Estimates for ideal, clean interfaces

Formula & Method & Remark & W_sep [J/m²] \\
\hline
P-3m1 MgO2H2(0001) with a Fm-3m YB12(111) overlayer & ML-r2SCAN+rVV10 & this method failed a lab check: work of separation & 0.4 \\
Ibam Ba2ZnAs2(010) with a Fm-3m Ni(111) overlayer & ML-r2SCAN+rVV10 & this method failed a lab check: work of separation & 1.4 \\
P4/mbm Ta3B2(100) on P63/mmc Dy(0001) & ML-r2SCAN+rVV10 & - & 3.6 \\
Pnma Sn2S3(001) with an I4/mcm SrS2(112) overlayer & ML-r2SCAN+rVV10 & - & 0.4 \\
P-3m1 TiTe2(0001) with a Pm-3m Ba3SnO(111) overlayer & ML-r2SCAN+rVV10 & - & 1.3 \\
P4/mbm KAlF4(001) with a P4/nmm InBi(001) overlayer & ML-r2SCAN+rVV10 & this method failed a lab check: work of separation & 0.2 \\
Pnma BeAl2O4(100) with a P63/mmc Ru(10-10) overlayer & ML-r2SCAN+rVV10 & this method failed a lab check: work of separation & 2.6 \\
Pnma CaTiO3(100) with a Pm-3m Sr3SnO(100) overlayer & ML-r2SCAN+rVV10 & this method failed a lab check: work of separation & 1.4 \\